Estimates for ideal, clean interfaces

Fe (110)/Ni₂B (112) (CuAl2 structure)
functional: ML-r²SCAN+rVV10
remark: this method has passed no lab check, and failed one on pairs that react
work of separation W_sep: 4.7 J/m^2

P42/mnm GeO2(110) on Pmc21 InGaN2(010) [wurtzite (10-10)]
functional: ML-r²SCAN+rVV10
work of separation W_sep: 0.9 J/m^2